Machine-learning estimates, not calculations

- monoclinic hafnium(IV) oxide, Si substituting for Hf complexed with a Co interstitial: estimated HSE (remark: shallow levels aren't counted) E_CBM - E(-1/0) 1.12 eV
- 4H-carborundum, Ag substituting for C complexed with a C self-interstitial: ML-HSE (remark: shallow levels aren't counted) E(0/+1) - E_VBM 1.45 eV